According to ML-r2SCAN+rVV10 with HSE06 band edges, a face-centered cubic gold (111)/tetragonal copper gallium sulfide (101) stack (remark: this method failed a lab check) has an electron barrier of 1.33 eV.
According to ML-r2SCAN+rVV10 with HSE06 band edges, a hexagonal hafnium (10-11)/rhombohedral RbLuO2 (0001) stack (remark: this method failed a lab check) has an electron barrier of 4.39 eV.
According to ML-r2SCAN+rVV10 with HSE06 band edges, a 3C-Ag (100)/monoclinic Ag2SiS3 (001) stack (remark: this method failed a lab check) has an electron barrier of 1.04 eV.
At the ML-r2SCAN+rVV10 with HSE06 band edges level, P4/mbm Mo3B2(201) on R3m MoS2(0001) (remark: this method failed a lab check) shows an electron barrier of 0.57 eV.
According to ML-r2SCAN+rVV10 with HSE06 band edges, a cubic ruthenium aluminide (100)/orthorhombic LaAsTe (101) stack (remark: this method failed a lab check) has an electron barrier of 0.13 eV.
According to ML-r2SCAN+rVV10 with HSE06 band edges, P213 RhSi(100) on Fm-3m Mg2Ge(111) (remark: this method failed a lab check) has an electron barrier of 0.19 eV.
At the ML-r2SCAN+rVV10 with HSE06 band edges level, a tetragonal titanium aluminide (101)/m-LaVO4 (011) stack (remark: this method failed a lab check) shows an electron barrier of 0.70 eV.
According to ML-r2SCAN+rVV10 with HSE06 band edges, a tetragonal zirconium dihydride (101)/tetragonal Bi2OS2 (001) stack (remark: this method failed a lab check) has an electron barrier of -0.50 eV.